Estimates, from a fitted model

Columns: ML-estimated enthalpy of formation [eV/atom]; ML-estimated volume modulus [GPa]
MgMoH₈O₈, -1.45 26.8
monoclinic V₄P₃ (C2/m), -0.84 154
K₃IO₄, -1.41 24.5
W₂FeNi, 0.00 260
Be3As2, -0.28 83
P₃Ru, -0.58 165
In0.9Ga0.1N (P63mc), -0.14 133
CsZnCl₃, -1.88 13.7
orthorhombic ILaSe (Pnma), -2.07 38.7
Mg₀.₈₃Pb₀.₁₇, -0.10 37.5
Pt₃Rh₅, -0.01 273
CdBr₃, -0.94 17.5
KLaTe, -1.14 30.0
N₄Y₅, -1.71 137
AgYbF₄, -3.19 86
KAgTe, -0.70 25.7
Ca₃Cr₂GaPb₂O₇, -2.31 103
CrGaRuO₆, -1.70 213
Ga2Pd (Pa-3), -0.51 113
PRhO₄, -1.79 85
Pd0.97Te0.6Se1.4, -0.27 60
cubic Ga₀.₇C₀.₃N₀.₆₇ (F4̄3m), -0.51 201
Ca₂As, -1.09 48.7
Al₂Te, -0.29 41.1
Cd3Rh, -0.17 96
CeSi₁₂, -0.14 95
MgNi, -0.15 86
tetragonal Ni₅Si₃ (I4/mcm), -0.49 190
LuSbS₄, -1.04 45.7
Te₈Mo₃, -0.21 38.3
La₃PO₅Br₂, -3.21 71
NdTa₃S₉, -1.35 72